A fitted model's guesses for real and hypothetical materials (not simulated directly)

formula, method, remark, result
a-Se38Si13Te49, ML-r2SCAN+D3, a learned potential made the glass, estimated E_g excluding tail states 1.22 eV
a-As26Ge74, ML-HSE06 hybrid DFT, a learned potential made the glass, estimated E_g excluding tail states 1.53 eV
a-Si0.8Ta0.2OxNy (N/(N+O) = 0.36), ML-r2SCAN meta-GGA, a learned potential made the glass, estimated E_g (with band tails) 2.36 eV
a-Ge41Se40Te19, ML-HSE06 hybrid DFT, a learned potential made the glass, estimated E_g excluding tail states 1.65 eV